Predictions of a model fitted to DFT for known or invented materials:

Compound & Space group & Functional & Shear modulus [GPa] \\
\hline
Ca2O4C & P212121 & ML-r²SCAN+rVV10 & 42 \\